Machine-learning estimates, not calculations

beta-Ga2O3, nearest-neighbor pair of Fe substituting for Ga and an As atom occupying an O site / estimated HSE06 / complex binding energy for total charge +3 0.35 eV
c-In2O3, nearest-neighbour pair of interstitial F and a single Cd atom replacing In / ML-predicted HSE06 / binding energy of the complex formed via Cd_In(-1) + F_i(-1) → Cd_In–F_i(-2) -0.3 eV
monoclinic HfO2, Ca on Hf's site next to P on O's site / ML-predicted HSE06 / reaction energy gain for Ca_Hf(-2) + P_O(+5) → Ca_Hf–P_O(+3) 3.15 eV
crystalline InGaZnO4, with Ga and Zn ordered in rows, Ca on In's site next to Nb on Zn's site / estimated HSE06 / binding energy (positive if they attract) (between neutral defects) 2.92 eV
wurtzite GaN (P63mc), substitutional Hf on the Ga site and an interstitial H atom side by side / surrogate HSE06 / E_B (neutral) 1.92 eV
α-quartz SiO2, carbon at an oxygen site next to interstitial oxygen / surrogate HSE06 / binding energy for C_O(0) + O_i(-2) → C_O–O_i(-2) 1.39 eV
silicon, nearest-neighbour configuration of the Cr_i defect and the Cr interstitial / surrogate HSE06 / binding energy of the complex formed via Cr_i(0) + Cr_i(0) → Cr_i–Cr_i(0) 0.98 eV
C (Fd-3m), S on C's site next to interstitial F / estimated HSE06 / reaction energy gain for S_C(+2) + F_i(-1) → S_C–F_i(+1) 2.75 eV